Machine-learning estimates, not calculations

HfO2 (space group Pca21), Be on Hf's site next to Be on Hf's site by ML-predicted HSE06 hybrid DFT -> binding energy (positive if they attract) (between neutral defects) 2.23 eV